Estimated by a model fitted to DFT

ML-estimated r2SCAN predicts that migration of interstitial Cl in MgO (Fm-3m) (rock-salt, charge -1) has a migration barrier of 1.48 eV.
ML-estimated HSE06 gives the Ga_Si substitutional defect paired with Co on the C sublattice at nearest-neighbour distance in 4H-SiC (P63mc) (remark: shallow levels aren't counted) a 0/-1 thermodynamic level below the CBM of 1.17 eV.
estimated HSE06 gives the I-on-O substitution directly beside the O monovacancy in theta-Al2O3 a binding energy associated with I_O(+1) + v_O(+2) → I_O–v_O(+3) of 0.09 eV.
ML-estimated HSE06 predicts that C on N's site next to Mg on B's site in bulk hexagonal BN has a binding energy of the -2 complex of -1.58 eV.